Formula, Method, Remark, Predicted Tauc bandgap Eg [eV]
amorphous Ge39Se23Te38, ML-r2SCAN with HSE06's shift, a learned potential made the glass; this method failed a lab check, 0.6
amorphous Mg-Si-P-O (cation ratio Mg:Si:P = 49:44:7), ML-r2SCAN with HSE06's shift, a learned potential made the glass; this method failed a lab check, 6.0
"amorphous barium-selenium-sulfur (5 at.% Ba, 60 at.% Se and 35 at.% S)", ML-r2SCAN with HSE06's shift, a learned potential made the glass; this method failed a lab check, 1.7
amorphous Y-Li-O (cation ratio Y:Li = 60:40), ML-r2SCAN with HSE06's shift, a learned potential made the glass; this method failed a lab check, 5.1
amorphous Si73Ti21B6 oxynitride with 58% N, ML-r2SCAN with HSE06's shift, a learned potential made the glass; this method failed a lab check, 3.4
"amorphous aluminum-germanium-arsenic-tellurium (7 at.% Al, 38 at.% Ge, 4 at.% As and 51 at.% Te)", ML-r2SCAN with HSE06's shift, a learned potential made the glass; this method failed a lab check, 0.5
amorphous Hf79Ti15Ta6 oxide, ML-r2SCAN with HSE06's shift, a learned potential made the glass; this method failed a lab check, 4.4
amorphous Li-doped SiO2 (22 cation % Li), ML-r2SCAN with HSE06's shift, a learned potential made the glass; this method failed a lab check, 7.2
amorphous W58Y26Al16 oxynitride with 47% N, ML-r2SCAN with HSE06's shift, a learned potential made the glass; this method failed a lab check, 3.2
amorphous Te-Al-Bi-O (cation ratio Te:Al:Bi = 70:18:12), ML-r2SCAN with HSE06's shift, a learned potential made the glass; this method failed a lab check, 3.7
amorphous Si-Al-La-O (cation ratio Si:Al:La = 48:46:6), ML-r2SCAN with HSE06's shift, a learned potential made the glass; this method failed a lab check, 6.6
amorphous Te80Ta10Zr10 oxide, ML-r2SCAN with HSE06's shift, a learned potential made the glass; this method failed a lab check, 3.6
amorphous Zn85Zr15 oxide, ML-r2SCAN with HSE06's shift, a learned potential made the glass; this method failed a lab check, 2.8
"amorphous germanium-tellurium-selenium (43 at.% Ge, 28 at.% Te and 29 at.% Se)", ML-r2SCAN with HSE06's shift, a learned potential made the glass; this method failed a lab check, 0.6
amorphous Sr-Mg-Si-O (cation ratio Sr:Mg:Si = 64:28:8), ML-r2SCAN with HSE06's shift, a learned potential made the glass; this method failed a lab check, 4.2
amorphous (Si0.48Zr0.26Hf0.26)O2, ML-r2SCAN with HSE06's shift, a learned potential made the glass; this method failed a lab check, 5.7
amorphous La-Hf-Ta-Si-O (cation ratio La:Hf:Ta:Si = 51:29:13:7), ML-r2SCAN with HSE06's shift, a learned potential made the glass; this method failed a lab check, 5.3
amorphous Y79Si21 oxide, ML-r2SCAN with HSE06's shift, a learned potential made the glass; this method failed a lab check, 5.6
amorphous Ge86Al12Cu2 oxide, ML-r2SCAN with HSE06's shift, a learned potential made the glass; this method failed a lab check, 4.7
amorphous antimony-sulfur (63 at.% Sb and 37 at.% S), ML-r2SCAN with HSE06's shift, a learned potential made the glass; this method failed a lab check, 0.5
amorphous Hf26.8Al7.3Y6.5O29.7N29.7, ML-r2SCAN with HSE06's shift, a learned potential made the glass; this method failed a lab check, 3.4
amorphous Al82Fe18 oxide, ML-r2SCAN with HSE06's shift, a learned potential made the glass; this method failed a lab check, 4.3
amorphous Y44Hf31Ta25 oxide, ML-r2SCAN with HSE06's shift, a learned potential made the glass; this method failed a lab check, 5.1
amorphous Ti66La21Nb13 oxide, ML-r2SCAN with HSE06's shift, a learned potential made the glass; this method failed a lab check, 4.2
amorphous Bi-Ti-Hf-O (cation ratio Bi:Ti:Hf = 70:21:9), ML-r2SCAN with HSE06's shift, a learned potential made the glass; this method failed a lab check, 3.4
amorphous Si58Y42 oxynitride with 50% N, ML-r2SCAN with HSE06's shift, a learned potential made the glass; this method failed a lab check, 4.3
amorphous Hf-Ta-Ba-O (cation ratio Hf:Ta:Ba = 53:44:3), ML-r2SCAN with HSE06's shift, a learned potential made the glass; this method failed a lab check, 4.9
amorphous Ga54Si22Zn13W11 oxide, ML-r2SCAN with HSE06's shift, a learned potential made the glass; this method failed a lab check, 4.3
amorphous K30.5Y14.7Mg11.3O33.5N10, ML-r2SCAN with HSE06's shift, a learned potential made the glass; this method failed a lab check, 2.7
amorphous Lu-Hf-O (cation ratio Lu:Hf = 66:34), ML-r2SCAN with HSE06's shift, a learned potential made the glass; this method failed a lab check, 5.3
amorphous Mn48Te28Al24 oxide, ML-r2SCAN with HSE06's shift, a learned potential made the glass; this method failed a lab check, 3.7
"amorphous silver-indium-selenium (63 at.% Ag, 17 at.% In and 20 at.% Se)", ML-r2SCAN with HSE06's shift, a learned potential made the glass; this method failed a lab check, 1.3